All values below are estimates from a machine-learned model of what the named method would give, not calculations or measurements. Some random noise has been added.

Density functional theory with estimated r2SCAN puts the relaxed work of separation for Sb(0001) deposited over F at 1.50 monolayer coverage on β-gallia-type Al2O3(100) (remark: not checked against measurements) at about 0.3 J/m².
According to estimated r2SCAN, the relaxed separation work (lower of the values for leaving the impurity on the film or on the substrate) for a layer of Au(111) on a substrate of FeB-type TiSi(001) with an amount of C equivalent to 0.71 ML sandwiched between them (remark: not checked against measurements) equals about 0.4 J/m².
[estimated HSE06] The complex binding energy (sum of the two neutral formation energies minus that of the neutral pair) for the 1NN complex of Fe on the Ga sublattice with Ca on the Ga sublattice in zinc-blende GaP is about 0.74 eV.
The estimated r2SCAN data give the relaxed work of separation (impurity left on the energetically preferred surface) for Ni(001) on SrO(001) (rock salt structure) with O at 0.33 monolayer coverage where the two meet (remark: not checked against measurements) as about 0.43 J/m².
Q: What is the estimated r2SCAN work of adhesion (energy per area to part the interface into relaxed surfaces, leaving the impurity where the energy is lower) for Co(0001) in contact with baddeleyite-type ZrO2(001) across an interface containing 8.7e14 atoms/cm² of Cl (remark: not checked against measurements)? A: about 0.2 J/m².
The short answer is that the estimated r2SCAN relaxed interfacial work of separation for Bi(0001) bonded to CoSi2(111) (fluorite structure) with H at 13.1 atoms per nm² in between (remark: not checked against measurements) is 0.1 J/m2.
According to estimated HSE06, the pairing energy (isolated neutral defects minus neutral pair, positive if bound) for Ga on the Si sublattice next to an extra Ru atom between lattice sites in SiGe (F-43m) equals 1.4 eV.
When one N atom in an interstitial position at the Zr5Si3/Si(111) interface (remark: an idealized interface) is treated with estimated r2SCAN, the interfacial segregation energy is -2.63 eV.
The estimated HSE06 value of the incremental interstitial binding energy for the Nb_i defect bound to a vacancy whose nearest neighbours include one In in Ge (Fd-3m) (remark: all defects neutral) is 2.4 eV.
For Ag(001) in contact with Ti-ended Mn5Si3-type Ti5Si3(0001) across an interface containing 1.3e15 C atoms per square centimetre (remark: not checked against measurements), the relaxed separation work (lower of the values for leaving the impurity on the film or on the substrate) at the estimated r2SCAN level of theory is about 0.88 J/m².
The value we adopt for the estimated HSE06 interstitial-to-cluster binding energy of Si containing Zn at an interstitial site attached to a complex of one vacancy and four Te on adjoining lattice sites (remark: all defects neutral) is -0.11 eV.
Result for the first-neighbour pair formed by B at an interstitial site and one Mn atom in an interstitial position in germanium, estimated HSE06 level, binding energy (drop in energy from two distant neutral defects to one neutral pair): 2.9 eV.
For the neutral binding energy (referenced to the two isolated neutral defects, positive if pairing is favoured) for a defect pair in polar orthorhombic HfO2 with a vacant O site next to a single N atom replacing O, the estimated HSE06 value is 3.4 eV.
Estimated HSE06 | Fe at a site normally held by Ge adjacent to the Se-on-Si substitution in SiGe, ordered as zinc blende (the real alloy is random) (remark: all defects neutral) | defect-defect binding energy | 1.9 eV
Applied to one Mn atom in an interstitial position with one Ru atom in an interstitial position as its nearest neighbour in SiGe, ordered as zinc blende (the real alloy is random), estimated HSE06 gives the complex binding energy (sum of the two neutral formation energies minus that of the neutral pair) as 1.57 eV.
The value we adopt for the estimated HSE06 pair stabilization energy (energy saved by combining two neutral defects into a neutral complex) of an interstitial H atom and Bi occupying one Si site side by side in silicon is about 0.2 eV.
If you need the neutral-interstitial binding energy for an extra Zr atom between lattice sites held at the Be3V complex in silicon, estimated HSE06 gives 2.9 eV.
